Q: What does ML-r2SCAN meta-GGA give for Mn6Cu3PtAu6 in P1?
A: The formation energy is -0.3 eV/atom.